Approximate values: calculated results with some random noise added.

The approximate DFT-HSE06 result for the transition level above valence band (0/-2) of Ge_Zr in monoclinic ZrO2 is 3.07 eV.
Turning to the AlAsP (P fraction 0.1875)/InAlP (In fraction 0.4375) heterojunction, strained to AlAs (001), the approximate HSE06 + spin-orbit coupling hole barrier from the first layer into the second amounts to about 0.00 eV.
The table lists the approximate r²SCAN+rVV10 with HSE06 band edges valence offset (film less substrate) for the Ag3AsS4(110)/ScAlCO(01-12) heterojunction as about -1.2 eV.
For reference, the approximate DFT-r2SCAN transition level above valence band (0/-2) for the (O_N + Zn_Al) complex in 2H-AlN (remark: at or just beyond a band edge in HSE06) is about 4.7 eV.
Using approximate DFT-r2SCAN, we find that the migration barrier (within the (0 0 1) plane) for Au migration by the interstitial mechanism in GaN (P63mc, wurtzite, charge +1) is about 0.92 eV.
Our approximate DFT-r2SCAN estimate of the shift of the band offsets (In0.5Al0.5As less InP) for a substitutional B impurity (Al or In site) at the In0.5Al0.5As/InP(001) interface (2D concentration of 1.43×10¹⁴ atoms per cm²) is 0.03 eV.
Note on the (F_N + Mg_Ga) complex in wurtzite GaN (P63mc): lowest energy found relative to the nearest pair (charge +1, 3.73 Å apart) with approximate DFT-r2SCAN is 0.95 eV.
At the approximate DFT-r2SCAN level, the transition level above valence band (-1/-2) for the (Ge_Al + V_O) complex in α-Al2O3 (R-3c) (remark: Ge_Al–v_O can rearrange into a lower defect) is 5.95 eV.
